Calculated results with some random noise added

Within approximate HSE06, N on O's site next to P on Si's site in hafnon, HfSiO4 (remark: N_O–P_Si(+6) may not be converged; N_O–P_Si(+5) may not be converged; the host may rearrange around N_O–P_Si(+6)) is found to have a transition level above valence band (+6/+5) of 0.51 eV.
Si substituting for Al and an interstitial O atom side by side in α-Al2O3 was studied in approximate HSE06, where its -1/-3 level relative to the VBM equals 7.93 eV.
Sc on Hf's site next to Ta on Hf's site in polar orthorhombic HfO2 was studied in approximate HSE06 (remark: some electrons of Sc_Hf–Ta_Hf(-6) may be the host's own; Sc_Hf–Ta_Hf(-6) may not be converged; some electrons of Sc_Hf–Ta_Hf(-8) may be the host's own; Sc_Hf–Ta_Hf(-8) may not be converged), where its location of ε(-6/-8) above the valence band edge equals 6.13 eV.
Within approximate HSE06, Zn on Ga's site next to a vacancy of Ga in zinc-blende GaAs (remark: Zn_Ga–v_Ga can rearrange into a lower defect) is found to have a position of the -3/-4 level above the VBM of 1 eV.
The Mg_Zr-Sc_Zr complex in monoclinic ZrO2 (P21/c) was studied in approximate HSE06 (remark: the host may rearrange around Mg_Zr–Sc_Zr(0)), where its ε(0/-1) above the valence band maximum equals 1.13 eV.
Within approximate HSE06, S on O's site next to Zn on Ga's site in beta-Ga2O3 (C2/m) (remark: S_O–Zn_Ga(+5) can rearrange into a lower defect; S_O–Zn_Ga(+5) has rearranged away from the named sites; S_O–Zn_Ga(+5) may not be converged; the host may rearrange around S_O–Zn_Ga(+5)) is found to have a transition level for +5/+3 relative to the VBM of 1.51 eV.
Within approximate HSE06, a complex of As in place of one Si atom and an extra, interstitial N atom in 4H-SiC is found to have a transition level for +1/0 relative to the VBM of 1.78 eV.
The Bi_Si-Pt_Si pair in silicon was studied in approximate HSE06, where its transition level above valence band (+1/0) equals 0.28 eV.
Within approximate HSE06, the P_N substitutional defect and an interstitial N atom on neighbouring sites in wurtzite GaN (P63mc) is found to have a ε(0/-1) − E_V of 2.92 eV.
Within approximate HSE06, the Sr-on-La substitution adjacent to a single Hf atom replacing La in hexagonal La2O3 is found to have a transition level above valence band (0/-1) of 4.4 eV.